{"compound": "Re/ZnSe(110) contact", "method": "ML-r2SCAN meta-GGA", "areal energy density of the interface [J/m²]": 1.8}
{"compound": "Ti2Pd/Si(001) contact", "method": "ML-r2SCAN meta-GGA", "areal energy density of the interface [J/m²]": 0.0}
{"compound": "NiGe/AlP(001) contact", "method": "ML-r2SCAN meta-GGA", "areal energy density of the interface [J/m²]": 1.2}
{"compound": "YZn3 on Ga2AsP(001)", "method": "ML-r2SCAN meta-GGA", "areal energy density of the interface [J/m²]": -0.1}
{"compound": "MoPt2Si3 on AlGaN2(0001)", "method": "ML-r2SCAN meta-GGA", "areal energy density of the interface [J/m²]": 1.2}
{"compound": "HfSi/β-Ga2O3(-201) contact", "method": "ML-r2SCAN meta-GGA", "areal energy density of the interface [J/m²]": -2.3}
{"compound": "AuIn2/Cd2SeTe(001) contact", "method": "ML-r2SCAN meta-GGA", "areal energy density of the interface [J/m²]": 0.5}
{"compound": "PdSi/F-terminated diamond(111) contact", "method": "ML-r2SCAN meta-GGA", "areal energy density of the interface [J/m²]": -4.3}
{"compound": "YPd3 on N-terminated diamond(001)", "method": "ML-r2SCAN meta-GGA", "areal energy density of the interface [J/m²]": 3.0}
{"compound": "TaSn2/CdTe(110) contact", "method": "ML-r2SCAN meta-GGA", "areal energy density of the interface [J/m²]": 0.8}
{"compound": "CaBi2 on diamond(001)", "method": "ML-r2SCAN meta-GGA", "areal energy density of the interface [J/m²]": 4.2}
{"compound": "Pd2Si on In2AsP(110)", "method": "ML-r2SCAN meta-GGA", "areal energy density of the interface [J/m²]": 0.8}